Surrogate-model predictions

surrogate r²SCAN+rVV10 run on cubic HfO₂(111) deposited on rhombohedral CrGeTe₃(0001) finished: work of separation W_sep = 0.28 J m-2
surrogate r²SCAN+rVV10 run on KMgF₃(110)–Mo(110) interface (remark: this method failed a lab check: a work of adhesion's change between two substrates) finished: work of separation W_sep = 0.73 J m-2
surrogate r²SCAN+rVV10 run on orthorhombic Cu₃Sn(001) deposited on cubic CaSe(100) (remark: this method failed a lab check: work of separation) finished: work of separation W_sep = 0.64 J m-2
surrogate r²SCAN+rVV10 run on monoclinic ZrTe₃(001) deposited on orthorhombic PbZrO₃(001) (remark: this method failed a lab check: work of separation) finished: work of separation W_sep = 0.51 J m-2